# Learned estimates of DFT results for known or invented materials

When a crystalline NiW gate on a-ZrO2, with 4.5 interfacial O atoms per nm² is calculated with ML-r²SCAN (remark: a learned potential made the glass; this method failed a lab check), the effective work function is 4.38 eV.

We ran ML-r²SCAN on Co2Sb3 (R-3c) and found that its predicted band gap is 0.00 eV.

We ran ML-r²SCAN on Sc5Sn2As (P-62c, hexagonal) and found that its bulk modulus is 79 GPa.

We ran ML-r²SCAN on Li2Hf3La (P-3m1, trigonal) and found that its bulk modulus is 49.1 GPa.

When MgZrP2 (310) (Pna2_1, orthorhombic) is calculated with ML-r²SCAN+rVV10, the surface energy is 1.01 J/m2.

We ran ML-r²SCAN+rVV10 on W89Sb11 metallic glass (remark: a learned potential made the glass) and found that its density is 16.41 g/cm³.

We ran ML-r²SCAN+rVV10 on BiSbAs3Se9 (P2_1/c, monoclinic) and found that its mean lattice thermal conductivity with one isotope of each element at 300 K by the Boltzmann equation in r2SCAN is 0.58 W/(m K).

We ran ML-r²SCAN+rVV10 on Cs2NpI5Br (I4mm, tetragonal) and found that its mean electron effective mass is 9.7 m_e.

When a C dopant on an O site (C_O) in Ag10Si4O13 (P-1, triclinic) is calculated with ML-DD-RSH-CAM (remark: further charges may be stable), the transition level above valence band (+1/0) is 1.03 eV.

When RhIr7 (111) (Fm-3m, cubic) is calculated with ML-r²SCAN, the adsorption energy of S by r2SCAN is -2.32 eV.

We ran ML-r²SCAN with HSE06's shift on amorphous 45Al2O3·38.5B2O3·16.5TiO2 (remark: a learned potential made the glass; this method failed a lab check) and found that its predicted Tauc gap is 4.32 eV.

We ran ML-r²SCAN+rVV10 with HSE06 band edges on the ZrSiTe/WS2 monolayer junction (remark: this method failed a lab check) and found that its electron barrier is 1.14 eV.